Estimated by a model fitted to DFT

α-W(110)/Hf5Ge3(10-10) junction by ML-r2SCAN+rVV10 => work of separation 5.23 J/m²
Fd-3m ZrW2(100) on Pm-3n Nb3Pt(111) by ML-r2SCAN+rVV10 => work of separation 5.18 J/m²
TiN(100)/RbO(001) junction by ML-r2SCAN+rVV10 (remark: this method failed a lab check: work of separation) => work of separation 0.29 J/m²
ScPd3(110)/Sn(100) junction by ML-r2SCAN+rVV10 => work of separation 2.76 J/m²
NiSi(001)/SrCO3(101) junction by ML-r2SCAN+rVV10 (remark: this method failed a lab check: work of separation) => work of separation 0.76 J/m²
Pm-3m LuMg(110) on P3221 SiO2(10-10) by ML-r2SCAN+rVV10 (remark: this method failed a lab check: work of separation) => work of separation 3.64 J/m²
Mo3B2(201)/TaN(10-10) [P-6m2] junction by ML-r2SCAN+rVV10 => work of separation 2.75 J/m²
V(110) deposited on tugarinovite-type MoO2(−101) by ML-r2SCAN+rVV10 (remark: this method has passed no lab check, and failed one on pairs that react) => work of separation 4.62 J/m²
Ibam Na3AgO2(011) on I4/mmm Sr2TiO4(110) by ML-r2SCAN+rVV10 => work of separation 1.06 J/m²
Nb3Si(100)/In(110) junction by ML-r2SCAN+rVV10 => work of separation 2.56 J/m²
Fm-3m Ir(100) on P42/mnm ZnF2(101) by ML-r2SCAN+rVV10 (remark: this method failed a lab check: work of separation) => work of separation 1.07 J/m²
CaMoO4(001)/KAlF4(001) junction by ML-r2SCAN+rVV10 => work of separation 0.25 J/m²